Estimates, from a fitted model

Columns: ML-estimated modulus of compression [GPa]; ML-estimated total thermal conductivity [W/(m K)]
Hf0.01La0.99H0.92I2 (P63/mmc) 26 2.15
KTl3I5Se 14 0.285
Sc-Al-Fe compound ScAl9Fe2 120 6.9
CrFeSnRu (Im-3m) 180 4.10
Ca5Al2F16 (calcium aluminum fluoride) 77 2.92
SrFe2(GeO4)2 80 3.06
Na0.71Cu0.05Co0.95O2 (sodium copper cobalt oxide) 80 6.0
Ni3S (nickel sulfide) 150 11.8
CaRuGeO5 (P21/c, no. 14) 120 4.25
Al2Fe2.9Mn0.1Si3 (aluminum iron manganese silicide) 150 6.6
Gd2Ni3H12 (gadolinium nickel hydride) 74 8.4
Y2Te3 39 1.69
La2Ge4As6C 57 1.91
Fe0.94Ni0.06Te0.92 (iron nickel telluride) 37 2.33
Rb-Ni compound RbNi3 56 16.6
Fe1.77Ga0.23O3 (iron gallium oxide) 210 7.6
LiCu0.75Ca0.25O2 (lithium copper calcium oxide) 110 3.66
Ti-Pb compound TiPb3 56 9.2
CdLa2Te4 (cadmium lanthanum telluride) 42 0.94
Al2SeS2 36 3.28
Sn0.26Ge0.74Se 35 0.83
Sc-Nb compound ScNb2 (Fd-3m, no. 227) 120 15.7
Sc0.67La0.33VO4 120 4.42
CaNbSi (calcium niobium silicide) 73 12.4
AsH6CN3F6 13 0.99
MgAsPbF 53 1.87
Ca-Mn compound CaMn5 72 5.5
Ga3Se4 (gallium selenide) (I-43d, no. 220) 41 1.88
ErH3 (erbium hydride) 90 6.7
Mg0.43Fe0.57O 150 6.4
CeTiO4 190 5.4
GaV 140 19.2